Approximate values from a learned model for real and hypothetical materials.

Task: estimate the ML-r2SCAN result for NiCu5Zn6 (Immm).
Answer: interband ε2 (1 eV) 9.1

Task: estimate the ML-r2SCAN result for Ga₂Mg₂Cu₅ (P3m1).
Answer: interband ε2 (1 eV) 27.8

Task: estimate the ML-r2SCAN+rVV10 result for Bi₃Cu₂InSr₆ (P4/mmm).
Answer: interband ε2 (1 eV) 11.0

Task: estimate the ML-r2SCAN result for In₄K (I4/mmm).
Answer: interband ε2 (1 eV) 20.0

Q: What does ML-r2SCAN+rVV10 give for Bi₄SnY₅ (I4/m)?
A: The interband ε2 (1 eV) is 16.4.

Task: estimate the ML-r2SCAN result for AuTi₄C₂P (P-6m2).
Answer: interband ε2 (1 eV) 38.1

Q: What does ML-r2SCAN give for RuTiV₂ (P4/mmm)?
A: The interband ε2 (1 eV) is 34.4.

Q: What does ML-r2SCAN give for Nb₆AlZn₄Si₄Ni₂ (Cmmm)?
A: The interband ε2 (1 eV) is 35.7.

Task: estimate the ML-r2SCAN result for ErS3 (Pm-3m).
Answer: interband ε2 (1 eV) 1.33

Q: What does ML-r2SCAN+rVV10 give for Pb₂Eu₅Sb₅F (Cmcm)?
A: The interband ε2 (1 eV) is 16.5.

Task: estimate the ML-r2SCAN result for GaNi₄O₂Te (P-6m2).
Answer: interband ε2 (1 eV) 24.0

Task: estimate the ML-r2SCAN result for InCuSnY (F-43m).
Answer: interband ε2 (1 eV) 30.0

Q: What does ML-r2SCAN give for Ni₂Nb₄CN (P-3m1)?
A: The interband ε2 (1 eV) is 40.2.

Q: What does ML-r2SCAN+rVV10 give for Sc2NiTe (Cmcm)?
A: The interband ε2 (1 eV) is 17.5.

Task: estimate the ML-r2SCAN result for Pt₆AgSn (P4/mmm).
Answer: interband ε2 (1 eV) 40.8

Task: estimate the ML-r2SCAN result for ordered BaLaIn₂.₂₅Ga₀.₇₅ (P4/mmm).
Answer: interband ε2 (1 eV) 38.2